Machine-learning estimates, not calculations

Within surrogate HSE06, a complex of Sn-site La and Sn-site Mo in rutile SnO2 is found to have an E_bind for neutral defects (positive means attraction) of 2.7 eV.
A complex of Ga-site Sc and a C interstitial in β-Ga2O3 in C2/m, No. 12 was studied in ML-estimated HSE06, where its E_bind for (Sc_Ga–C_i) (q = 0) from Sc_Ga (q = 0) + C_i (q = 0) (positive means attraction) equals 0.29 eV.
H on Si's site next to Se on Si's site in diamond cubic Si in Fd-3m was studied in ML-estimated HSE06, where its E_bind for neutral defects (positive means attraction) equals 2.23 eV.
Within estimated HSE06, a complex of O-site C and In-site Sb in c-In2O3 is found to have an E_bind for neutral defects (positive means attraction) of 1.06 eV.